Rough figures, taken from calculations and perturbed at random

[approximate HSE06] ferroelectric orthorhombic HfO2, titanium in place of one hafnium atom next to yttrium on the hafnium site: reaction energy gain for Ti_Hf(0) + Y_Hf(-1) → Ti_Hf–Y_Hf(-1) = 0.44 eV
[approximate HSE06] HfZrO4 in Pc, Mg on Hf's site next to Ti on Hf's site, an ordered alloy: -2/-3 ionization level above the VBM = 4.3 eV